# Properties predicted by machine learning for materials that may not exist (not simulated directly)

crystal, space group, system, functional, result
ordered Zn₀.₅Cd₀.₅O, "I-42d, #122", evaluated at temperature T = 300 K, ML-r²SCAN+U, isotopically pure lattice thermal conductivity 11.1 W/(m K)
Mn₂ZrSe₄, "Cm, #8", evaluated at temperature T = 300 K, ML-r2SCAN, isotopically pure lattice thermal conductivity 1.33 W/(m K)
Ac3Si2O8H, C2/c, at 300 K, ML-r2SCAN, isotopically pure lattice thermal conductivity 1.78 W/(m K)
TbHfN2H, I212121, temperature: 300, ML-r2SCAN, mean lattice thermal conductivity with one isotope of each element at 300 K by the Boltzmann equation in r2SCAN 16.7 W/(m K)
MgGa₂Te₄, "I-4, #82", -, ML-r2SCAN, mean lattice thermal conductivity with one isotope of each element at 300 K by the Boltzmann equation in r2SCAN 4.2 W/(m K)
BePtO₃, "R-3c, #167", evaluated at temperature T = 300 K, ML-r2SCAN, isotopically pure lattice thermal conductivity 43 W/(m K)
Cd2MnO4, I41/acd, at 300 K, ML-r²SCAN+U, isotopically pure lattice thermal conductivity 4.0 W/(m K)
C₁₉H₁₃N₃, "P-1, #2", evaluated at temperature T = 300 K, ML-r²SCAN+rVV10, isotopically pure lattice thermal conductivity 1.96 W/(m K)
CsMgAlF₆, "P-31c, #163", temperature: 300, ML-r2SCAN, mean lattice thermal conductivity with one isotope of each element at 300 K by the Boltzmann equation in r2SCAN 1.94 W/(m K)
Y2ZnFe2CF16, P-1, at 300 K, ML-r²SCAN+U, isotopically pure lattice thermal conductivity 1.10 W/(m K)
Ge2Ba2TeS3, C2, -, ML-r2SCAN, mean lattice thermal conductivity with one isotope of each element at 300 K by the Boltzmann equation in r2SCAN 0.64 W/(m K)
FeTiSn(PO₄)₃, "R3c, #161", evaluated at temperature T = 300 K, ML-r²SCAN+U, isotopically pure lattice thermal conductivity 2.68 W/(m K)
YNaO₂, "R-3m, #166", evaluated at temperature T = 300 K, ML-r2SCAN, isotopically pure lattice thermal conductivity 8.7 W/(m K)
ordered ZnTe₀.₈S₀.₂, "Imm2, #44", evaluated at temperature T = 300 K, ML-r²SCAN+rVV10, isotopically pure lattice thermal conductivity 9.7 W/(m K)
AgInGeS4, I-4, -, ML-r²SCAN+rVV10, mean lattice thermal conductivity with one isotope of each element at 300 K by the Boltzmann equation in r2SCAN 2.03 W/(m K)
Ca4TeS3, R3m, temperature: 300, ML-r2SCAN, mean lattice thermal conductivity with one isotope of each element at 300 K by the Boltzmann equation in r2SCAN 3.3 W/(m K)